Note: every value here is a machine-learned estimate of the named method's result; none was calculated or measured. Some random noise has been added.

For reference, the surrogate r²SCAN work of separation (relaxed separated slabs minus the joined interface, per unit area, with the impurity on its preferred side) for the Mo(110)/La₂SiO₅(1̄01) stack with O impurities at 1.3e15 cm⁻² between the layers (remark: not checked against measurements) is 0.36 J/m^2.
Surrogate HSE06 predicts the complex binding energy (energy released on pairing) for neutral defects for Se_Si–Mn_i in silicon-I to be about 1.0 eV.
The table lists the surrogate HSE06 total vacancy-dopant binding energy for a complex of one vacancy and two Be on adjoining lattice sites in germanium (Ge) (remark: all defects neutral) as 1.4 eV.
System: Te on the Si sublattice at the Rh/Si(001) interface (remark: an idealized interface); functional: surrogate r²SCAN; segregation energy (dopant energy at the best interface site minus that inside the semiconductor): -1.9 eV.
Result for a defect pair of palladium on the strontium site and germanium on the titanium site in antiferrodistortive strontium titanate, surrogate HSE06 level, binding energy (positive if they attract) (between neutral defects): 0.5 eV.
The surrogate r²SCAN functional places the minimum segregation energy (interface minus semiconductor interior, at the most favourable site) for an extra Fe atom between lattice sites in the interfacial region of ScRh₃ (relaxed from COD 2310176)/Si(001) (remark: an idealized interface) at -2.4 eV.
With surrogate HSE06, the complex binding energy (neutral pair from neutral constituents, energy cost of separating the pair) for a vacancy–Pd defect pair (VO–PdHf) in o-HfO2 (Pca21, orthorhombic) is 4.87 eV.
With surrogate HSE06, the binding energy of the added interstitial for an extra Pd atom between lattice sites added to a complex of one vacancy and one Ga on adjoining lattice sites in diamond cubic Si (Fd-3m) (remark: all defects neutral) is about 3.69 eV.
The surrogate HSE06 prediction for the E$_{bind}$ (neutral pair from neutral constituents, positive = bound) of a pair made of the Ga vacancy and an interstitial S atom in Ga1 In1 O4 Zn1 (P2/m, monoclinic, ordered mixed crystal) is 6.5 eV.
Evaluating the best-site segregation energy (interface minus semiconductor interior) for the Hf (hcp)/SiGe(001) interface with As substituting for Si (remark: an idealized interface) with surrogate r²SCAN gives about -1.31 eV.
Next is the Li interstitial at the Ga/Si(111) interface (remark: an idealized interface), where surrogate r²SCAN puts the dopant segregation energy (positive if the dopant prefers the semiconductor interior to every interface site) at -0.48 eV.
The surrogate HSE06 prediction for the pairwise binding energy of an adsorbed Li atom as a nearest neighbour of Se on the S sublattice in 1L WS₂ (remark: all defects neutral) is 0.5 eV.
Checked the surrogate r²SCAN dopant segregation energy (positive if the dopant prefers the semiconductor interior to every interface site) for the Zn_i defect in the interfacial region of Rh₂P/SiGe(110) (remark: an idealized interface) and got -2.6 eV.
The surrogate r²SCAN functional places the segregation energy per dopant atom for Zr on Si(111) with substitutional Sn at the interface (remark: an idealized interface) at -0.5 eV.
The surrogate r2SCAN+rVV10 work of separation after relaxation for TiAl(101) on TaB(111) with S at a dose of 4.3e14 cm^-2 where the two meet (remark: this method has passed no lab check, and failed one on pairs that react) is 2.18 J/m^2.
